# Surrogate-model predictions for possibly hypothetical materials

| Crystal | Functional | Valence band offset of the film with respect to the substrate [eV] |
|---|---|---|
| tetragonal InGaAs2(100) [zincblende (110)]/M-LiTa3O8(110) stack | ML-r²SCAN+rVV10 with HSE06 band edges | 3.95 |
| tetragonal MnF2(100)/hexagonal CaAgP(10-10) stack | ML-r²SCAN+rVV10 with HSE06 band edges | -3.02 |